the junction between GaAs and In0.3125Al0.6875As0.5Sb0.5 (substrate: In0.625Al0.375As(001)) was studied in ML-HSE06+SOC (remark: this method failed a lab check), where its hole barrier from the first layer into the second equals 0.04 eV.
the junction between GaAs and Al0.625Ga0.375As0.75Sb0.25 (substrate: GaAs(110)) was studied in ML-HSE06+SOC (remark: this method failed a lab check), where its hole barrier from the first layer into the second equals -0.12 eV.
the junction between GaAs1−xSbx (x = 0.625) and In0.0625Al0.3125Ga0.625As (substrate: GaAs(001)) was studied in ML-HSE06+SOC (remark: this method failed a lab check), where its hole barrier from the first layer into the second equals 0.96 eV.
Within ML-HSE06+SOC, the junction between GaAs1−xSbx (x = 0.1875) and InxGa1−xSb (x = 0.4375) (substrate: GaAs(001)) (remark: this method failed a lab check) is found to have a hole barrier from the first layer into the second of -0.99 eV.
Within ML-HSE06+SOC, the junction between In0.1875Al0.125Ga0.6875As and AlxGa1−xAs (x = 0.1875) (substrate: GaAs(001)) (remark: this method failed a lab check) is found to have a hole barrier from the first layer into the second of 0.12 eV.
the junction between InxGa1−xP (x = 0.75) and InxAl1−xAs (x = 0.4375) (substrate: GaAs(110)) was studied in ML-HSE06+SOC (remark: this method failed a lab check), where its hole barrier from the first layer into the second equals -0.24 eV.
Within ML-HSE06+SOC, the junction between In0.0625Al0.4375Ga0.5Sb and InxGa1−xSb (x = 0.375) (substrate: InAs0.8125Sb0.1875(001)) (remark: this method failed a lab check) is found to have a hole barrier from the first layer into the second of -0.27 eV.
Within ML-HSE06+SOC, AlAs0.9375Sb0.0625/In0.375Al0.625As on InP(001) (remark: this method failed a lab check) is found to have a hole barrier from the first layer into the second of -0.01 eV.
the junction between InxGa1−xAs (x = 0.3125) and AlAs1−xPx (x = 0.1875) (substrate: InP(001)) was studied in ML-HSE06+SOC (remark: this method failed a lab check), where its hole barrier from the first layer into the second equals 0.50 eV.
the junction between ZnxMg1−xSe (x = 0.4375) and In0.1875Al0.8125As0.9375Sb0.0625 (substrate: InP(001)) was studied in ML-HSE06+SOC (remark: this method failed a lab check), where its hole barrier from the first layer into the second equals -1.20 eV.
Within ML-HSE06+SOC, Al0.125Ga0.875As0.1875Sb0.8125/InAs0.4375P0.5625 on InP(001) (remark: this method failed a lab check) is found to have a hole barrier from the first layer into the second of 0.80 eV.
Within ML-HSE06+SOC, the junction between InxAl1−xAs (x = 0.1875) and MgS0.5625Se0.125Te0.3125 (substrate: InP(110)) (remark: this method failed a lab check) is found to have a hole barrier from the first layer into the second of 0.96 eV.
Within ML-HSE06+SOC, the junction between In0.125Al0.875N0.6875Sb0.3125 and In0.1875Al0.8125As0.625P0.375 (substrate: GaAs(001)) (remark: this method failed a lab check) is found to have a hole barrier from the first layer into the second of 0.33 eV.
Within ML-HSE06+SOC, the junction between ZnxCd1−xSe (x = 0.3125) and InP (substrate: Zn0.8125Cd0.1875Se(001)) (remark: this method failed a lab check) is found to have a hole barrier from the first layer into the second of -0.34 eV.
Within ML-HSE06+SOC, the junction between InxGa1−xSb (x = 0.25) and In0.1875Al0.8125As0.5625Sb0.4375 (substrate: GaP0.1875Sb0.8125(001)) (remark: this method failed a lab check) is found to have a hole barrier from the first layer into the second of 0.87 eV.
Within ML-HSE06+SOC, the junction between MgxZn1−xO (x = 0.125) and AlxGa1−xN (x = 0.25) (substrate: ZnO(0001)) (remark: this method failed a lab check) is found to have a hole barrier from the first layer into the second of 0.08 eV.
the junction between InxGa1−xAs (x = 0.5) and Cd0.375Mg0.625S0.75Se0.125Te0.125 (substrate: InP(110)) was studied in ML-HSE06+SOC (remark: this method failed a lab check), where its hole barrier from the first layer into the second equals 1.30 eV.
the junction between InAs1−xSbx (x = 0.0625) and In0.25Al0.75As0.375Sb0.625 (substrate: InP(001)) was studied in ML-HSE06+SOC (remark: this method failed a lab check), where its hole barrier from the first layer into the second equals -0.09 eV.
Ti/GaAs0.75Sb0.25 on InP(110) was studied in ML-HSE06+SOC (remark: this method failed a lab check), where its hole barrier from the first layer into the second equals -0.73 eV.
the junction between Cd0.125Mg0.875S0.9375Se0.0625 and InxAl1−xP (x = 0.6875) (substrate: GaAs(001)) was studied in ML-HSE06+SOC (remark: this method failed a lab check), where its hole barrier from the first layer into the second equals -1.72 eV.
Within ML-HSE06+SOC, the junction between Al0.1875Ga0.8125As0.8125P0.1875 and ZnxMg1−xS (x = 0.6875) (substrate: GaAs(001)) (remark: this method failed a lab check) is found to have a hole barrier from the first layer into the second of 1.61 eV.
In0.0625Al0.1875Ga0.75Sb/In0.5625Al0.4375Sb on In0.375Ga0.625Sb(001) was studied in ML-HSE06+SOC (remark: this method failed a lab check), where its hole barrier from the first layer into the second equals 0.13 eV.
Within ML-HSE06+SOC, the junction between HgxMg1−xTe (x = 0.6875) and CdTe (substrate: CdTe(110)) (remark: this method failed a lab check) is found to have a hole barrier from the first layer into the second of 0.17 eV.
the junction between Zn0.5625Mg0.4375S0.8125Se0.1875 and ZnS1−xTex (x = 0.4375) (substrate: GaAs(001)) was studied in ML-HSE06+SOC (remark: this method failed a lab check), where its hole barrier from the first layer into the second equals -1.28 eV.
Within ML-HSE06+SOC, the junction between ZnxCd1−xSe (x = 0.1875) and AlxGa1−xSb (x = 0.125) (substrate: InP(110)) (remark: this method failed a lab check) is found to have a hole barrier from the first layer into the second of -1.62 eV.
Si0.46875Ge0.53125/Si0.25Ge0.75 on Si(110) was studied in ML-HSE06+SOC (remark: this method failed a lab check), where its hole barrier from the first layer into the second equals -0.23 eV.
Within ML-HSE06+SOC, the junction between HgxMg1−xS (x = 0.3125) and AlAs1−xPx (x = 0.0625) (substrate: GaAs(001)) (remark: this method failed a lab check) is found to have a hole barrier from the first layer into the second of -1.20 eV.
GaN/InN on GaN(0001) was studied in ML-HSE06+SOC (remark: this method failed a lab check), where its hole barrier from the first layer into the second equals -0.82 eV.
Within ML-HSE06+SOC, the junction between GaAs1−xPx (x = 0.125) and Hg0.1875Mg0.8125S0.6875Se0.3125 (substrate: Al0.75Ga0.25As(001)) (remark: this method failed a lab check) is found to have a hole barrier from the first layer into the second of 1.59 eV.
Within ML-HSE06+SOC, the junction between HgxCd1−xS (x = 0.1875) and GaAs1−xPx (x = 0.3125) (substrate: InP(110)) (remark: this method failed a lab check) is found to have a hole barrier from the first layer into the second of -1.24 eV.
the junction between Si and Si1−xGex (x = 0.40625) (substrate: Ge(001)) was studied in ML-HSE06+SOC (remark: this method failed a lab check), where its hole barrier from the first layer into the second equals -0.19 eV.
the junction between AlAs1−xSbx (x = 0.3125) and In0.25Al0.75As0.875P0.125 (substrate: GaAs(001)) was studied in ML-HSE06+SOC (remark: this method failed a lab check), where its hole barrier from the first layer into the second equals 0.45 eV.